Surrogate-model predictions for known or invented materials

Q: What does ML-r²SCAN give for hexagonal Hf6IrSe2 in P-62m?
A: The C_abs/V of a small sphere in water (700–1350 nm) is 3.8 μm²/μm³.

Q: What does ML-r²SCAN give for BaSrMnRhO6 in C2/m?
A: The C_abs/V of a small sphere in water (700–1350 nm) is 7.8 μm²/μm³.

Q: What does ML-r²SCAN give for Ba5AlSi2 in I4/mcm?
A: The C_abs/V of a small sphere in water (700–1350 nm) is 6.8 μm²/μm³.

Q: What does ML-r²SCAN give for Y2Pd4Al3 in Cmce?
A: The C_abs/V of a small sphere in water (700–1350 nm) is 5.2 μm²/μm³.

Q: What does ML-r²SCAN give for Chevrel-phase BiMo6Se8?
A: The C_abs/V of a small sphere in water (700–1350 nm) is 2.7 μm²/μm³.

Q: What does ML-r²SCAN give for hexagonal CaMg3Ag2 in P6/mmm?
A: The C_abs/V of a small sphere in water (700–1350 nm) is 2.5 μm²/μm³.

Q: What does ML-r²SCAN give for tetragonal Ca2ZnNi4SbTe3 in P-4m2?
A: The C_abs/V of a small sphere in water (700–1350 nm) is 10 μm²/μm³.

Task: estimate the ML-r²SCAN result for orthorhombic Sr2DyCu10Si5Ru in Immm.
Answer: C_abs/V of a small sphere in water (700–1350 nm) 5.9 μm²/μm³

Q: What does ML-r²SCAN give for orthorhombic Tm4Zn5Ge6 in Cmc21?
A: The C_abs/V of a small sphere in water (700–1350 nm) is 2.9 μm²/μm³.

Q: What does ML-r²SCAN give for tetragonal MoCr2Au in P4/mmm?
A: The C_abs/V of a small sphere in water (700–1350 nm) is 3.4 μm²/μm³.

Q: What does ML-r²SCAN give for orthorhombic La6Ga7Pt7Rh4 in Immm?
A: The C_abs/V of a small sphere in water (700–1350 nm) is 5.5 μm²/μm³.

Task: estimate the ML-r²SCAN result for monoclinic Sc3Cu2Si4 in C2/m.
Answer: C_abs/V of a small sphere in water (700–1350 nm) 5.4 μm²/μm³